Calculated results with some random noise added

formula & symmetry & system & method & remark & result \\
\hline
α-Al2O3 & - & La on Al's site next to interstitial Cu & approximate HSE06 & - & Fermi-level-dependent binding energy at mid-gap 0.11 eV \\
silicon & - & first-neighbour pair formed by one N atom in an interstitial position and a single H interstitial & approximate HSE06 & - & neutral complex dissociation energy 3.09 eV \\
beta-Ga2O3 & C2/m & S on O's site next to Si on Ga's site & approximate HSE06 & S_O–Si_Ga(+7) may not be converged; the host may rearrange around S_O–Si_Ga(+7); S_O(+4) may not be converged; the host may rearrange around S_O(+4) & energy lowering upon pairing, S_O(+4) + Si_Ga(+1) + 2 h⁺ → S_O–Si_Ga(+7) -1.4 eV \\
wurtzite ZnO & - & Sn on Zn's site next to interstitial H & approximate HSE06 & - & binding energy, neutral complex from neutral partners 1.07 eV \\
monoclinic HfO2 & - & C substituting for O beside a C atom occupying an O site & approximate HSE06 & a level of C_O–C_O may be missing & pair binding energy at total charge -2 2.54 eV \\
HfZrO4 & Pc & Sc on Hf's site next to Ti on Hf's site, an ordered alloy & approximate HSE06 & - & energy released by the reaction Sc_Hf(0) + Ti_Hf(0) → Sc_Hf–Ti_Hf(0) 0.16 eV \\
monoclinic ZrO2 & P21/c & 1NN complex of the N-on-O substitution with Sc at a site normally held by Zr & approximate HSE06 & the host may rearrange around N_O(+3) & fixed-charge binding energy (q = +2) 1.05 eV \\
α-quartz SiO2 & - & Zr substituting for Si beside a Zr atom occupying a Si site & approximate HSE06 & - & binding energy (positive if they attract) (Zr_Si(0) + Zr_Si(0) → Zr_Si–Zr_Si(0)) -0.21 eV \\
rock-salt MgO & - & Na_Mg-V_Mg pair & approximate HSE06 & - & stabilization energy of the pair in Na_Mg(-1) + v_Mg(-2) → Na_Mg–v_Mg(-3) -1.07 eV \\
β-Si3N4 & P63/m & Mg substituting for Si adjacent to substitutional Al on the Si site & approximate HSE06 & - & pair binding energy (Al_Si(0) + Mg_Si(0) → Al_Si–Mg_Si(0)) 0.55 eV \\
zinc-blende GaP & - & N on P's site next to a vacancy of P & approximate HSE06 & N_P–v_P can rearrange into a lower defect; v_P can rearrange into a lower defect & binding energy for E_F pinned at mid-gap -0.1 eV \\
diamond & - & As on the C site paired with Ge on the C site & approximate HSE06 & As_C–Ge_C(-1) has rearranged away from the named sites; the host may rearrange around As_C–Ge_C(-1) & complex binding energy with E_F at the conduction band's bottom 0.45 eV \\